monolayer GaS on Ag(110) by ML-r2SCAN+rVV10 with HSE06 band edges (remark: this method failed a lab check) => φBn 0.4 eV
GaS monolayer/CoSi2(110) interface by ML-r2SCAN+rVV10 with HSE06 band edges (remark: this method failed a lab check) => φBn 0.8 eV
PtS2 monolayer/Ni(100) interface by ML-r2SCAN+rVV10 with HSE06 band edges (remark: this method failed a lab check) => φBn 1.3 eV
BiOBr monolayer/Ti2CCl2 interface by ML-r2SCAN+rVV10 with HSE06 band edges (remark: this method failed a lab check) => φBn -0.1 eV
WSSe monolayer (Se side down)/TiS2 interface by ML-r2SCAN+rVV10 with HSE06 band edges (remark: this method failed a lab check) => φBn 2.0 eV
PdSe2 monolayer/CoSi2(111) interface by ML-r2SCAN+rVV10 with HSE06 band edges (remark: this method failed a lab check) => φBn 1.0 eV
monolayer PtTe2 on Y(0001) by ML-r2SCAN+rVV10 with HSE06 band edges (remark: this method failed a lab check) => φBn 1.0 eV
Sb2Te3 monolayer/TiSe2 interface by ML-r2SCAN+rVV10 with HSE06 band edges (remark: this method failed a lab check) => φBn 0.5 eV